Surrogate-model predictions

## Zn6Ga10AgRu12W3 (P4/mmm)
ML-r²SCAN results
unscreened intraband plasma energy: 3.71 eV

## SrFe2Ni4O11 (R3)
ML-r2SCAN+U results
longitudinal wave velocity: 6.87 km s⁻¹

## CaMg2Ga2N4 (Cm)
ML-r2SCAN shifted to the HSE06 gap results
ideal PCE at 0.5 μm absorber thickness (direct transitions only): 6.7 %

## LaIrAlSi (Cmcm)
ML-r²SCAN results
minimum plasma frequency: 2.91 eV

## CaAg2MnV2O8 (P-3)
ML-r2SCAN+U results
mean-field ordering temperature: 5.6 K

## Ge7RuO16 (C2)
ML-r2SCANh results
maximum magnetic moment on an individual atom: 1.14 Bohr magnetons

## NaNbTe2 (P21/m)
ML-r2SCAN+rVV10 results
interband ε2 at 1.25 eV: 6.5

## C7H9N3S (P21/c), temperature: 300 K
ML-r²SCAN results
lattice heat conductivity: 1.52 W/(m·K)